Cr2AlN [P63/mmc, #194], aluminum vacancy (V(Al)) diffusion, path: the easiest; ML-r2SCAN on a learned potential's paths; E_m: 0.8 eV
Dy2GaGe2 [P4/mbm, #127], dysprosium vacancy (V(Dy)) diffusion, path: the easiest; ML-r2SCAN on a learned potential's paths; E_m: 2.2 eV
NaBr·H2O [Cmcm, #63], sodium hopping between interstitial positions, ion charge: 1, path: the easiest; ML-HSE06 on a learned potential's paths; E_m: 0.2 eV
YMgNi [Cmcm, #63], nickel vacancy (V(Ni)) diffusion, path: the easiest; ML-r2SCAN on a learned potential's paths; E_m: 0.9 eV
HgS (mercury(II) sulfide) [P63mc, #186], mercury hopping between interstitial positions, ion charge: 2, path: the easiest; ML-r2SCAN+rVV10 on a learned potential's paths; E_m: 0.2 eV
Zn4TeS3 [P-43m], S migration by the vacancy mechanism, charge: -2, path: the easiest; ML-r2SCAN on a learned potential's paths; E_m: 1.5 eV
Sc2Se3 (scandium sesquiselenide) [Fddd, #70], scandium vacancy (V(Sc)) diffusion, ion charge: 3, path: the easiest; ML-r2SCAN+rVV10 on a learned potential's paths; E_m: 1.2 eV
Cd3Ge [P-4m2], Cd migration by the interstitial mechanism, path: the easiest; ML-r2SCAN on a learned potential's paths; E_m: 0.1 eV
Ag2Rh2TiS6 [C2/m], Ag migration by the interstitial mechanism, charge: 3, path: the easiest; ML-HSE06 on a learned potential's paths; E_m: 0.3 eV
Al16Hf7PO39N [P1], Al migration by the interstitial mechanism, charge: 1, path: the easiest; ML-r2SCAN on a learned potential's paths; E_m: 2.1 eV
ZnGe2 [I4/mcm, #140], germanium hopping between interstitial positions, path: the easiest; ML-r2SCAN on a learned potential's paths; E_m: 0.1 eV
SrIn2N2 [R-3m, #166], nitrogen hopping between interstitial positions, ion charge: 2, path: the easiest; ML-HSE06 on a learned potential's paths; E_m: 1.3 eV